Estimated by a model fitted to DFT

According to ML-predicted r2SCAN+rVV10, an orthorhombic PtGe2(101)/cubic TaN(100) junction has a work of interfacial separation of 2.22 J m⁻².